Machine-learning estimates, not calculations

low quartz (silicon(IV) oxide), lithium–lithium complex (Li_i–Li_i); ML-HSE; binding energy (positive if they attract) (Fermi level at mid-gap) -1.17 eV
alpha-quartz GeO2 (space group P3121), Mg on Ge's site next to W on Ge's site; ML-HSE; binding energy (positive if they attract) (Fermi level at the host's own trapped hole's level) -0.33 eV
ordered Hf0.5Zr0.5O2 (space group Pc), hafnium–strontium complex (Hf_i–Sr_Hf), compositionally ordered alloy; ML-HSE; binding energy (positive if they attract) (Sr_Hf(-2) + Hf_i(0) → Sr_Hf–Hf_i(-2)) 0.57 eV
rutile (titanium(IV) oxide), hafnium–barium complex (Hf_Ti–Ba_Ti); ML-estimated HSE (remark: shallow levels aren't counted); transition level above valence band (0/-2) 1.01 eV
c-diindium trioxide, sodium–barium complex (Na_In–Ba_In); ML-predicted HSE; binding energy (positive if they attract) (between neutral defects) 1.55 eV
diamond-cubic carbon (space group Fd-3m), migration of the cobalt interstitial, q=+3; ML-estimated HSE; migration barrier 1.98 eV
hafnium(IV) oxide (space group Pca2_1), vacancy–sodium complex (V_O–Na_Hf); estimated HSE; binding energy (positive if they attract) (Na_Hf(-1) + v_O(+2) → Na_Hf–v_O(+1)) 1.54 eV
rhombohedral yttrium oxide fluoride (space group R-3m), migration of the nitrogen interstitial, q=-1; estimated HSE; migration barrier 1.53 eV